# Approximate values from a learned model for possibly hypothetical materials

When InN(10-10) [P63mc] deposited on InSe(0001) [R3m] is calculated with ML-r2SCAN+rVV10 with HSE06 band edges, the valence offset (film less substrate) is 0.1 eV.

We ran ML-r2SCAN+rVV10 with HSE06 band edges on ZrO2(110) [Fm-3m] deposited on CdP2(100) [Pna21] and found that its valence offset (film less substrate) is -2.5 eV.

When Ge2ON2(100) [Cmc21] deposited on InAs(110) [F-43m] is calculated with ML-r2SCAN+rVV10 with HSE06 band edges, the valence offset (film less substrate) is -2.2 eV.

We ran ML-r2SCAN+rVV10 with HSE06 band edges on MgSe(100) [Fm-3m] deposited on Ca3WO6(001) [P21/c] and found that its valence offset (film less substrate) is 2.5 eV.

We ran ML-r2SCAN+rVV10 with HSE06 band edges on Cu2MgSiS4(010) [Pmn21] deposited on Te(10-10) [P3121] and found that its valence offset (film less substrate) is -1.0 eV.

When SrF2(110) [Fm-3m] deposited on AgAlSe2(101) [I-42d] is calculated with ML-r2SCAN+rVV10 with HSE06 band edges, the valence offset (film less substrate) is -4.1 eV.

We ran ML-r2SCAN+rVV10 with HSE06 band edges on Fm-3m AgBr(110) on I-42d CuInS2(110) and found that its valence offset (film less substrate) is -0.6 eV.

When Pnma YF3(101) on P63/mmc WSe2(0001) is calculated with ML-r2SCAN+rVV10 with HSE06 band edges, the valence offset (film less substrate) is -5.7 eV.

When C2/m As2Te3(100) on F-43m GaAs(110), fit 2 is calculated with ML-r2SCAN+rVV10 with HSE06 band edges, the valence offset (film less substrate) is -0.1 eV.

When Bi2Te2S(0001) [R-3m] deposited on PbZrO3(100) [Pbam], lattice match 3 is calculated with ML-r2SCAN+rVV10 with HSE06 band edges, the valence offset (film less substrate) is 0.4 eV.

We ran ML-r2SCAN+rVV10 with HSE06 band edges on P-4m2 HgCdTe2(100) [zincblende (110)] on Fm-3m MgO(100) and found that its valence offset (film less substrate) is 1.5 eV.

We ran ML-r2SCAN+rVV10 with HSE06 band edges on BiOCl(001) [P4/nmm] deposited on KMgF3(100) [Pm-3m], lattice match 2 and found that its valence offset (film less substrate) is 0.7 eV.

When Ge(100) [Fd-3m] deposited on BaO2H2(10-1) [P21/c] is calculated with ML-r2SCAN+rVV10 with HSE06 band edges, the valence offset (film less substrate) is 3.8 eV.

When K3P(10-10) [P63/mmc] deposited on Ca2Si(100) [Pnma] is calculated with ML-r2SCAN+rVV10 with HSE06 band edges, the valence offset (film less substrate) is -0.8 eV.

We ran ML-r2SCAN+rVV10 with HSE06 band edges on CaHBr(001) [P4/nmm] deposited on ZrO2(110) [Fm-3m] and found that its valence offset (film less substrate) is -1.2 eV.

We ran ML-r2SCAN+rVV10 with HSE06 band edges on MoO3(100) [Pnma] deposited on LaBO3(100) [Pnma], lattice match 2 and found that its valence offset (film less substrate) is -1.9 eV.